Properties predicted by machine learning for materials that may not exist (not calculations):

ML-r²SCAN run on triclinic Ti5Cr7 (space group P-1) finished: formation energy from the elements = 0.10 eV/atom
ML-r²SCAN run on amorphous Si83W10Ca7 oxynitride with 20% N (remark: a learned potential made the glass) finished: static dielectric constant ε_0 = 5.94